Properties predicted by machine learning for real and hypothetical materials (not calculations)

[ML-r2SCAN] tetragonal BaInPd2Sn (P4/nmm): highest plasma frequency = 4.66 eV
[ML-r2SCAN] MgMo4AlC2 (P-6m2): highest plasma frequency = 5.33 eV
[ML-r2SCAN] tetragonal Co5Ga5OPt2 (I4/mcm): highest plasma frequency = 3.12 eV
[ML-r2SCAN] monoclinic Ge2PRe2Th2 (C2/m): highest plasma frequency = 2.85 eV
[ML-r2SCAN] La2In5Al3 (P-4m2): highest plasma frequency = 4.19 eV
[ML-r2SCAN+rVV10] KHf2GeTe2 (P63/mmc): highest plasma frequency = 3.60 eV
[ML-r2SCAN] orthorhombic AlNiZr (Amm2): highest plasma frequency = 2.81 eV
[ML-r2SCAN] Ta4W5Mo4 (C2/m): highest plasma frequency = 6.53 eV
[ML-r2SCAN] tetragonal Al4Au3InY2 (P-4m2): highest plasma frequency = 5.41 eV
[ML-r2SCAN] monoclinic La5Si2Te2 (Pc): highest plasma frequency = 1.57 eV
[ML-r2SCAN] Sc3MgZn12 (P4/mmm): highest plasma frequency = 5.89 eV
[ML-r2SCAN] orthorhombic MnNb2O8Pt (Cmmm): highest plasma frequency = 1.73 eV
[ML-r2SCAN] orthorhombic AuGeSc4Sn (Cmcm): highest plasma frequency = 2.06 eV
[ML-r2SCAN+rVV10] orthorhombic CuSY2 (Cmcm): highest plasma frequency = 4.15 eV
[ML-r2SCAN] orthorhombic Ag3Mn5Na2S20Sb5 (Imma): highest plasma frequency = 1.10 eV
[ML-r2SCAN] tetragonal Ba2Ge3MgZn4 (P-4m2): highest plasma frequency = 3.78 eV
[ML-r2SCAN] tetragonal Ni3Sc4W (P4/mmm): highest plasma frequency = 4.81 eV
[ML-r2SCAN] orthorhombic Ca6Ge2Pd (Immm): highest plasma frequency = 2.09 eV
[ML-r2SCAN] monoclinic Ag6S10Se10Si5Tl9 (Cm): highest plasma frequency = 1.52 eV
[ML-r2SCAN] hexagonal BiOPd6 (P63/mmc): highest plasma frequency = 3.63 eV
[ML-r2SCAN] V4P2Cr3 (P-3m1): highest plasma frequency = 2.79 eV
[ML-r2SCAN] orthorhombic Ag6Au5Ga (Immm): highest plasma frequency = 7.63 eV
[ML-r2SCAN] hexagonal GaSb3Y4 (P-6m2): highest plasma frequency = 2.74 eV
[ML-r2SCAN] Ti5Zn6Sn (Immm): highest plasma frequency = 3.15 eV